# Output of a DFT surrogate for real and hypothetical materials (not simulated directly)

Calculations on Rb8I3Cl4 in Pc with ML-DFT-HSE06 yield a predicted minimum vertical gap between the valence and conduction bands of 1.05 eV. Calculations on ordered Ca2Al0.75Ga0.25SbO2 in C2/c with ML-DFT-HSE06 yield a predicted minimum vertical gap between the valence and conduction bands of 1.64 eV. With ML-DFT-r2SCAN, we obtain for Zr4Ta2O13 in C2 a predicted minimum vertical gap between the valence and conduction bands of 3.99 eV. With ML-DFT-HSE06, we obtain for ordered Cs0.4Na0.2Li0.4Br in C2/m a predicted minimum vertical gap between the valence and conduction bands of 5.63 eV. Calculations on Ru3Al9BaF42 in R-3 with ML-DFT-HSE06 yield a predicted minimum vertical gap between the valence and conduction bands of 2.19 eV. Calculations on ScAgSe2 in Pbcm with ML-DFT-HSE06 yield a predicted minimum vertical gap between the valence and conduction bands of 2.02 eV. With ML-DFT-r2SCAN, we obtain for Np3MnFr2O12 in P4_2mc a predicted minimum vertical gap between the valence and conduction bands of 0.76 eV. With ML-DFT-HSE06, we obtain for TaAcCa2O6 in Pc a predicted minimum vertical gap between the valence and conduction bands of 5.80 eV. Calculations on Ti3Mn2P6O24Te in P1 with ML-DFT-HSE06 yield a predicted minimum vertical gap between the valence and conduction bands of 1.64 eV. Calculations on CrTaO4 in Imma with ML-r²SCAN+U yield a predicted minimum vertical gap between the valence and conduction bands of 2.37 eV. With ML-DFT-HSE06, we obtain for TlPa2Ca2Na5O10 in Imma a predicted minimum vertical gap between the valence and conduction bands of 3.88 eV. With ML-DFT-HSE06, we obtain for ZnMg4As2I4 in I-4 a predicted minimum vertical gap between the valence and conduction bands of 3.04 eV. Calculations on BiAuLi2O6 in I4/mmm with ML-DFT-HSE06 yield a predicted minimum vertical gap between the valence and conduction bands of 2.49 eV. With ML-r²SCAN+rVV10, we obtain for PdSr2H4 in P1 a predicted minimum vertical gap between the valence and conduction bands of 1.82 eV. With ML-DFT-HSE06, we obtain for GaRbTe2 in C2/c a predicted minimum vertical gap between the valence and conduction bands of 2.23 eV. With ML-DFT-HSE06, we obtain for PdPtN4H12O4 in I4_1/amd a predicted minimum vertical gap between the valence and conduction bands of 3.74 eV. Calculations on TcSc3O7 in Amm2 with ML-DFT-HSE06 yield a predicted minimum vertical gap between the valence and conduction bands of 1.66 eV. Calculations on CoCa3O5 in P4/ncc with ML-r²SCAN+rVV10 yield a predicted minimum vertical gap between the valence and conduction bands of 0.84 eV. Calculations on LaTlS2 in R-3m with ML-DFT-HSE06 yield a predicted minimum vertical gap between the valence and conduction bands of 3.10 eV. Calculations on AgLi2Cl3 in Cmc2_1 with ML-DFT-HSE06 yield a predicted minimum vertical gap between the valence and conduction bands of 4.88 eV. Calculations on CaLaTeBiO6 in Pc with ML-DFT-HSE06 yield a predicted minimum vertical gap between the valence and conduction bands of 3.60 eV. With ML-DFT-r2SCAN, we obtain for Ba2GeO3 in Pm a predicted minimum vertical gap between the valence and conduction bands of 2.26 eV. With ML-DFT-r2SCAN, we obtain for ScLiTe2 in P-3m1 a predicted minimum vertical gap between the valence and conduction bands of 1.59 eV. Calculations on Ta2ZnN4 in P4_122 with ML-DFT-r2SCAN yield a predicted minimum vertical gap between the valence and conduction bands of 1.09 eV. Calculations on Re2SnHfZn2O12 in P2_12_12 with ML-r²SCANh yield a predicted minimum vertical gap between the valence and conduction bands of 2.27 eV. With ML-DFT-HSE06, we obtain for W10S19 in Pmc2_1 a predicted minimum vertical gap between the valence and conduction bands of 1.61 eV. With ML-r²SCAN+U, we obtain for NbRh2InO6 in Pbcn a predicted minimum vertical gap between the valence and conduction bands of 1.16 eV. Calculations on NpNd2Cs3Se6 in P6_3/mmc with ML-r²SCAN+rVV10 (remark: 4f levels left out) yield a predicted minimum vertical gap between the valence and conduction bands of 1.02 eV. With ML-r²SCAN+rVV10, we obtain for Sc2BiK3S6 in C2/m a predicted minimum vertical gap between the valence and conduction bands of 2.89 eV. With ML-r²SCAN+U+rVV10, we obtain for PdCr7Cl12F4 in R-3m a predicted minimum vertical gap between the valence and conduction bands of 0.64 eV. With ML-HSEsol, we obtain for Zn4BeTe5 in I-4 a predicted minimum vertical gap between the valence and conduction bands of 2.66 eV. Calculations on Cu2TeF8 in Cmc2_1 with ML-DFT-HSE06 yield a predicted minimum vertical gap between the valence and conduction bands of 4.20 eV.